Surrogate-model predictions

ML-predicted r2SCAN+rVV10 gives P-6m2 ZrTe(10-10) on Pm-3m RbCaF3(110) (remark: this method failed a lab check: work of separation) a work of separation of 0.41 J/m². ML-predicted r2SCAN+rVV10 predicts that Cmcm NiB(111) on Pnma CaSnO3(010) (remark: this method failed a lab check: work of separation) has a work of separation of 1.81 J/m². ML-predicted r2SCAN+rVV10 predicts that LaZn5(11-21) covered by Rh(111) has a work of separation of 3.77 J/m². ML-predicted r2SCAN+rVV10 gives CuAl(10-1) covered by MoSi2(101) a work of separation of 3 J/m². ML-predicted r2SCAN+rVV10 gives Ge(100) covered by V8N(100) (remark: this method failed a lab check: work of separation) a work of separation of 3.71 J/m². ML-predicted r2SCAN+rVV10 gives Ba3SiO5(001) covered by Ag(100) (remark: this method failed a lab check: work of separation) a work of separation of 0.67 J/m². ML-predicted r2SCAN+rVV10 predicts that BaF2(111) covered by HoMg(110) (remark: this method failed a lab check: work of separation) has a work of separation of 0.73 J/m². ML-predicted r2SCAN+rVV10 gives BaSb2O6(10-12) covered by ZrGe2(010) (remark: this method failed a lab check: work of separation) a work of separation of 2.23 J/m². ML-predicted r2SCAN+rVV10 gives As2Te3(001) covered by TaGe2(10-11) (remark: this method failed a lab check: work of separation) a work of separation of 1.13 J/m². ML-predicted r2SCAN+rVV10 predicts that Os(10-11) covered by Er(10-10) has a work of separation of 4.52 J/m². ML-predicted r2SCAN+rVV10 predicts that Zn(0001) covered by ScPt3(100) has a work of separation of 3.17 J/m². ML-predicted r2SCAN+rVV10 gives InNbO4(11-1) covered by YB2(10-11) (remark: this method failed a lab check: work of separation) a work of separation of 2.16 J/m².